* YCu5 on ZnO(10-10): ML-r2SCAN with HSE06 band edges (remark: this method failed a lab check) φ<sub>Bn</sub> -0.25 eV
* Ba<sub>4</sub>Sm<sub>2</sub>Cu<sub>2</sub>O<sub>9</sub> [P-4n2], point defect F<sub>O</sub>: ML-HSE06 hybrid DFT (remark: further charges may be stable; 4f levels left out) E(0/-1) - E<sub>VBM</sub> 2.53 eV
* KTa<sub>0.75</sub>Nb<sub>0.25</sub>O<sub>3</sub>/NaSbO<sub>3</sub> heterostructure on a (001) NdScO<sub>3</sub> substrate: an ML model of a dielectric-dependent hybrid+SOC (remark: this method failed a lab check) valence band discontinuity ΔE<sub>v</sub> (positive if higher in the first layer) 0.44 eV
* Os(0001)/zircon-structured YVO<sub>4</sub>(100): ML-r2SCAN+rVV10 (remark: this method failed a lab check) ideal work of separation 1.01 J/m²
* amorphous Nb<sub>0.81</sub>Al<sub>0.19</sub>O<sub>2.31</sub>: ML-r2SCAN+rVV10 (remark: a learned potential made the glass) material density 4.05 g/cm^3
* BaRaNi6O4 [P1]: ML-r2SCAN meta-GGA bulk elastic modulus 78 GPa
* amorphous Ti54B46 oxynitride with 49% N: ML-r2SCAN meta-GGA (remark: a learned potential made the glass) static dielectric constant ε<sub>0</sub> 18.7
* Ti<sub>4</sub>CO<sub>3</sub> [Pm-3m], (211) surface: ML-r2SCAN meta-GGA workfunction 3.11 eV